Surrogate-model predictions

Compound; System; Method; Result
zinc-blende BN; Br substituting for N beside Be at a B site; surrogate HSE06; E_B (neutral) 6.08 eV
β-Ga2O3; C on O's site next to interstitial Cr; estimated HSE06; fixed-charge binding energy for C_O(0) + Cr_i(+2) → C_O–Cr_i(+2) 0.9 eV